Machine-learning estimates, not calculations

{"compound": "SrTiO3", "space_group": "I4/mcm", "system": "interstitial W, q = +4, tetragonal", "method": "estimated HSE06", "long-range migration barrier [eV]": 2.99}
{"compound": "ZrO2", "space_group": "P42/nmc", "system": "migration of interstitial manganese, tetragonal, charge +1", "method": "surrogate HSE06", "migration enthalpy [eV]": 2.1}
{"compound": "4H-SiC", "system": "complex of titanium on the silicon site and a C_i interstitial", "method": "estimated HSE06", "remark": "shallow levels aren't counted", "0/-1 transition level relative to the CBM (downward) [eV]": 0.92}
{"compound": "diamond cubic Si", "space_group": "Fd-3m", "system": "first-neighbour pair formed by S occupying one Si site and a single Co interstitial", "method": "surrogate HSE06", "binding energy for E_F pinned at the valence band's top [eV]": -0.55}
{"compound": "alpha-Al2O3", "space_group": "R-3c", "system": "H_i-Ni_i pair", "method": "ML-predicted HSE06", "binding energy evaluated at mid-gap [eV]": 0.45}
{"compound": "zinc-blende GaAs", "space_group": "F-43m", "system": "S_As substitution next to zirconium on the gallium site", "method": "estimated HSE06", "energy lowering upon pairing, S_As(+1) + Zr_Ga(+1) + 2 e⁻ → S_As–Zr_Ga(0) [eV]": 0.33}
{"compound": "m-HfO2", "system": "As_O-Si_Hf complex", "method": "ML-estimated HSE06", "charge-conserving binding energy for As_O(+7) + Si_Hf(0) → As_O–Si_Hf(+7) [eV]": 2.82}
{"compound": "InGaZnO4", "space_group": "P2/m", "system": "Ba substituting for Zn next to substitutional N on the O sublattice, an ordered alloy", "method": "estimated HSE06", "binding energy (positive if they attract) (Fermi level at mid-gap) [eV]": -0.19}
{"compound": "zinc-blende CdTe", "system": "one F atom in an interstitial position and substitutional Sn on the Cd site side by side", "method": "ML-HSE06", "binding energy with the Fermi level at mid-gap [eV]": 0.78}
{"compound": "ZnO", "system": "I(i) with charge +1, wurtzite", "method": "ML-predicted r2SCAN", "activation energy for migration [eV]": 0.6}
{"compound": "rock-salt MgO", "system": "P(O) diffusing via V(O) [-1]", "method": "estimated HSE06", "migration barrier [eV]": 4.99}
{"compound": "NiSi", "space_group": "Pnma", "system": "Hf hopping via vacancies, orthorhombic, on Ni's site, paired with a vacancy of Ni", "method": "estimated r2SCAN", "migration barrier [eV]": 2.31}
{"compound": "SiO2", "space_group": "P3221", "system": "migration of interstitial Cr, α-quartz, charge +1", "method": "ML-predicted r2SCAN", "migration barrier [eV]": 0.34}
{"compound": "bixbyite In2O3", "space_group": "Ia-3", "system": "Ta-on-In substitution and W at a site normally held by In on neighbouring sites", "method": "ML-predicted HSE06", "remark": "shallow levels aren't counted", "energy of the +4/+3 transition above the valence band top [eV]": 2.31}
{"compound": "bulk 2H-MoS2", "system": "As substituting for S as a nearest neighbour of Ti occupying one Mo site", "method": "ML-estimated HSE06", "binding energy (positive if they attract) (Fermi level at the valence band's top) [eV]": 0.49}
{"compound": "wurtzite AlN", "system": "extra, interstitial hydrogen atom paired with an extra, interstitial nitrogen atom", "method": "ML-predicted HSE06", "remark": "shallow levels aren't counted", "position of the -2/-4 level above the VBM [eV]": 5.58}